# Learned estimates of DFT results for materials that may not exist (not simulated directly)

When K2IrI4Br2 (C2/m) is calculated with ML-r²SCAN+rVV10, the gap to the next-higher conduction band in the same spin channel is 1.26 eV.
We ran ML-r²SCAN+U on Cs2Mn(CO3)2 (C2/m) and found that its gap to the next-higher conduction band in the same spin channel is 0.29 eV.
We ran ML-r²SCAN+U on Ir₂GaKO₈ (No. 9) and found that its gap to the next-higher conduction band in the same spin channel is 0.04 eV.
We ran ML-r²SCAN+U on LiVH₂Ta₂O₈ (No. 18) and found that its gap to the next-higher conduction band in the same spin channel is 0.01 eV.
When Mn4CrBi2F18 (Ibca) is calculated with ML-r²SCAN+U, the gap to the next-higher conduction band in the same spin channel is 0.13 eV.
When UNi₂K₂Te₄ (No. 2) is calculated with ML-r²SCAN+rVV10, the gap to the next-higher conduction band in the same spin channel is 0.08 eV.
When C28H34Cl4Fe2N4O2 (P1) is calculated with ML-r²SCAN+rVV10, the gap to the next-higher conduction band in the same spin channel is 0.09 eV.
We ran ML-r²SCAN+U+rVV10 on RbTlOsCl6 (P312) and found that its gap to the next-higher conduction band in the same spin channel is 0.01 eV.
When CeAs2O4F (Pbca) is calculated with ML-r²SCAN+U, the gap to the next-higher conduction band in the same spin channel is 0.01 eV.
When PdV3(PO4)4 (Pm) is calculated with ML-r²SCAN+U, the gap to the next-higher conduction band in the same spin channel is 0.14 eV.
When CrZnP₂S₇ (No. 5) is calculated with ML-r²SCAN+rVV10, the gap to the next-higher conduction band in the same spin channel is 0.44 eV.
We ran ML-r2SCAN meta-GGA on MnY₆Ge₂O₁₄ (No. 1) and found that its gap to the next-higher conduction band in the same spin channel is 0.86 eV.
When Ca4MnSe4Te (Imm2) is calculated with ML-r2SCAN meta-GGA, the gap to the next-higher conduction band in the same spin channel is 0.20 eV.
When Ce₃Sc₂O₆Cl₃ (No. 176) is calculated with ML-r²SCAN+U, the gap to the next-higher conduction band in the same spin channel is 0.01 eV.
We ran ML-r²SCAN+U on Mn₃K₂F₈ (No. 12) and found that its gap to the next-higher conduction band in the same spin channel is 2.11 eV.
We ran ML-r²SCAN+U+rVV10 on Fe₂TlMnK₅Cl₁₄ (No. 14) and found that its gap to the next-higher conduction band in the same spin channel is 0.01 eV.
When MgBRu₂I₄O₄F (No. 4) is calculated with ML-r2SCAN meta-GGA, the gap to the next-higher conduction band in the same spin channel is 0.01 eV.
We ran ML-r²SCAN+rVV10 on CoCdS₂ (No. 33) and found that its gap to the next-higher conduction band in the same spin channel is 0.02 eV.
When cadmium cobaltite spinel is calculated with ML-r2SCAN meta-GGA, the gap to the next-higher conduction band in the same spin channel is 0.03 eV.
We ran ML-r²SCAN+U on Sn₄Co₄Fe₃MnF₂₄ (No. 2) and found that its gap to the next-higher conduction band in the same spin channel is 0.09 eV.
When SnEuKO₄ (No. 62) is calculated with ML-r2SCAN meta-GGA, the gap to the next-higher conduction band in the same spin channel is 0.00 eV.
When FeTiMg₃P₂O₁₁ (No. 146) is calculated with ML-r²SCAN+U, the gap to the next-higher conduction band in the same spin channel is 0.02 eV.
When Rb3KMo2O8 (P-3m1) is calculated with ML-r2SCAN meta-GGA, the gap to the next-higher conduction band in the same spin channel is 0.00 eV.
When SrSbNiCl₆ (No. 14) is calculated with ML-r²SCAN+U, the gap to the next-higher conduction band in the same spin channel is 0.00 eV.
When PuNaKF₆ (No. 121) is calculated with ML-r2SCAN meta-GGA, the gap to the next-higher conduction band in the same spin channel is 0.02 eV.
When Eu₂Ca₉As₆SeO₂₄ (No. 2) is calculated with ML-r2SCAN meta-GGA, the gap to the next-higher conduction band in the same spin channel is 0.44 eV.
We ran ML-r²SCAN+U on AgMn3(H2VO4)(VO4)2 (C2/c) and found that its gap to the next-higher conduction band in the same spin channel is 0.01 eV.
We ran ML-r2SCAN meta-GGA on UTm₆O₁₂ (No. 148) and found that its gap to the next-higher conduction band in the same spin channel is 0.17 eV.
We ran ML-r²SCAN+U on cubic perovskite thallium manganese fluoride and found that its gap to the next-higher conduction band in the same spin channel is 0.95 eV.
When Pu₃AlRb₂Se₁₂ (No. 166) is calculated with ML-r2SCAN meta-GGA, the gap to the next-higher conduction band in the same spin channel is 0.01 eV.
When Mo₂FeNiO₈ (No. 164) is calculated with ML-r²SCAN+U, the gap to the next-higher conduction band in the same spin channel is 0.02 eV.
We ran ML-r²SCAN+U on K6Y7Mn7VIn7Br50 (P-31c) and found that its gap to the next-higher conduction band in the same spin channel is 0.00 eV.